In-Ga-Mg-Zn-O glass (cation ratio In:Ga:Mg:Zn = 55:31:8:6) was studied in ML-r2SCAN+rVV10 (remark: a learned potential made the glass), where its mean coordination of the cations equals 5.15. CaFeHZn (R3m, no. 160) was studied in ML-r2SCAN, where its reflectance (550 nm) equals 48.0 %.